ML estimates for materials that may not exist (not first-principles results):

| compound | symmetry | theory | ρ × λ (worst axis) [×10⁻¹⁶ Ω m²] |
|---|---|---|---|
| Ga<sub>2</sub>CrTi | P4/mmm | ML-r2SCAN | 19.0 |
| GaLi<sub>2</sub>PtY | Imm2 | ML-r2SCAN | 18.2 |
| SnAg<sub>2</sub>Ba | P6<sub>3</sub>/mmc | ML-r2SCAN | 70 |
| LaAg8Zn4 | I4/mmm | ML-r2SCAN | 14.7 |